Within ML-DFT (r2SCAN), Mg2AgAl (space group Amm2) is found to have an interband ε2 at 0.5 eV of 66.
Within ML-DFT (r2SCAN), U4Pt7P6 (space group Im-3m) is found to have an interband ε2 at 1.5 eV of 22.7.
Within ML-DFT (r2SCAN), VMg2Si2 (space group P-3m1) is found to have a N(EF) of 0.401 per eV per atom.
SrInGaTe4 (space group I-4) was studied in ML-r2SCAN+rVV10, where its F_vib(1000 K) equals -535 meV per atom.
a GaAs/In0.0625Ga0.9375P0.6875Sb0.3125 heterostructure, coherently strained to (001)-oriented GaAs was studied in ML-HSE06 with spin–orbit coupling, where its estimated band gap Eg of In0.0625Ga0.9375P0.6875Sb0.3125 equals 1.43 eV.
Within ML-r2SCAN+rVV10, In7GaSb8 (space group F-43m) (at 300 K) is found to have a frequency ω at which the normalized cumulative κL reaches 90% of 64.1 cm-1.
Mg6CuAg2In2Al (space group P4/mmm) was studied in ML-DFT (r2SCAN), where its ρ equals 4.89 g/cm³.
KAsS2 (space group C2/c) (at 300 K) was studied in ML-DFT (r2SCAN), where its coherence contribution to lattice thermal conductivity in percent equals 15.8.
Within ML-DFT (r2SCAN), La2Ir2Al (space group P4/mbm) is found to have a N(EF) of 0.575 per eV per atom.
Within ML-DFT (r2SCAN), Sc2Zr7N10 (space group R-3m) is found to have an average elastic wave velocity vm of 5.40 km s⁻¹.
Within ML-r2SCAN+rVV10, amorphous Hf42Ti33Al25 oxide (remark: a learned potential made the glass) is found to have an average cation CN of 5.75.
Within ML-r2SCAN+U+rVV10, K3AgFe2Br9 (space group P-1) is found to have a spin polarisation at the Fermi level of -45 %.
Within ML-r2SCAN+rVV10, Bi3SnO (space group C2/m) is found to have a R(450 nm) of 59.3 %.
Within ML-DFT (r2SCAN), Zn7PdSi8 (space group P-1) is found to have a F_vib(50 K) of 38.9 meV per atom.
Within ML-DFT (r2SCAN), C12H12ClPS (space group P-1) is found to have a r2SCAN Eg w/o SOC of 3.12 eV.
TlTmSe2 (space group R-3m) was studied in ML-r2SCAN+rVV10, where its average elastic wave velocity vm equals 2.11 km s⁻¹.
Sr2Pt3O8 (space group R-3m) was studied in ML-DFT (r2SCAN), where its mn* parallel to the (001) plane equals 2.36 m_0.
Within ML-DFT (r2SCAN), Y3Mn4Cr2Si4 (space group P-4) is found to have an elastic anisotropy index Aᵁ of 0.245.
Within ML-DFT (r2SCAN), CuSCN (space group P63mc) is found to have a cohesive energy (E_coh) of 4.67 eV per atom.
RbTlO (space group C2/m) was studied in ML-r2SCAN+rVV10 shifted to the HSE06 gap, where its static refractive index n(0) equals 2.18.
Within ML-r2SCAN+rVV10, I4_1/amd CaCrO4(100) covered by Cmc2_1 BaZnF4(110) is found to have an interface dipole Δ of -0.20 eV.
Nd4Sb4TeS3 (space group Pm) was studied in ML-DFT (r2SCAN), where its interband ε2 at 1.5 eV equals 12.1.
Within ML-r2SCAN+rVV10, La3Au3Sb4 (space group I-43d) (at 300 K) is found to have an anharmonic phonon line width in % of frequency (heat-capacity-weighted average) of 1.33.
LiIrSn4 (space group I4/mcm) was studied in ML-DFT (r2SCAN), where its 33 component of the elastic stiffness tensor in Voigt notation equals 157 GPa.